Estimates, from a fitted model

Columns: ML-estimated elastic constant C44 [GPa]; ML-estimated thermal conductivity [W/(m K)]
MgAg$_{2}$O$_{2}$ | 20 3.82
Ti$_{0.38}$Cr$_{2.62}$O$_{4}$ | 90 5.3
KH0.41F0.59 | 12 2.83
Fe$_{2}$V$_{3}$ | 90 16.6
NiH$_{2}$ (nickel dihydride) (Fm$\bar{3}$m) | 79 41.6
EuKH$_{3}$F$_{7}$ | 14 1.70
RbCsEuGeCl$_{6}$ | 7.7 0.56
TlCaF$_{3}$ | 22 1.38
Ti$_{0.9}$Ag$_{0.1}$C$_{0.961}$ | 160 24.6
Ti(SeO4)2 | 41 2.87
Co$_{3}$Be$_{3}$Sb$_{2}$As$_{3}$ | 71 11.2
Sn0.91Mg0.09 | 17 24.7
K3Fe2F9 | 24 3.08